ML estimates (not calculations).

ML-r2SCAN run on CaPdIn3(112) surface [Cmmm] finished: E_surf = 0.77 J m-2
ML-r²SCAN+rVV10 run on Na2CdGeTe2Se2(110) surface [Fmm2] finished: E_surf = 0.36 J m-2
ML-r2SCAN run on CaCu2As2(105) surface [I4/mmm] finished: E_surf = 0.52 J m-2
ML-r2SCAN run on Th3Nb2C2N2(10-12) surface [P-3m1] finished: E_surf = 1.50 J m-2
ML-r2SCAN run on Ag2Au9Ge [P4/mmm], (100) surface finished: E_surf = 0.88 J m-2
ML-r2SCAN run on Mg3Ge4Mo9Pd6W3 [P-3m1], (0001) surface finished: E_surf = 1.16 J m-2
ML-r2SCAN run on ZrGa6Fe6Ge27(111) surface [Pmmm] finished: E_surf = 1.00 J m-2
ML-r2SCAN run on AgGeAlS(010) surface [Cc] finished: E_surf = 0.57 J m-2
ML-r2SCAN run on Ni4V2O9 [P-3c1], (11-22) surface finished: E_surf = 1.11 J m-2
ML-r2SCAN run on Sc2C (discandium carbide) [Pnma], (102)-oriented surface finished: E_surf = 1.52 J m-2
ML-r2SCAN run on Sb2AsTe(0001) surface [P-3m1] finished: E_surf = 0.08 J m-2
ML-r²SCAN+rVV10 run on Ba4LaBiSe4(001) surface [I4/m] finished: E_surf = 0.44 J m-2